Machine-learning estimates, not calculations

compound; symmetry; case; method; result
ZrO2; P21/c; mobile interstitial Y, q = +3, monoclinic; ML-predicted r2SCAN; migration barrier 2.05 eV
SiC; P63mc; Zn hopping via vacancies, 4H, on C's site, paired with a vacancy of C, charge +2; ML-HSE06; activation energy for migration 3.75 eV